Task: estimate the ML model of a dielectric-dependent hybrid + spin-orbit coupling result for the KTa0.25Nb0.75O3–PbSnO3 heterointerface, strained to BaTiO3 (001) (remark: this method failed a lab check).
Answer: hole barrier from KTa0.25Nb0.75O3 into PbSnO3 -0.45 eV

Task: estimate the ML-r2SCAN+rVV10 result for a (105)-oriented surface of Mg5O4S (Immm).
Answer: E_surf 1.06 J/m^2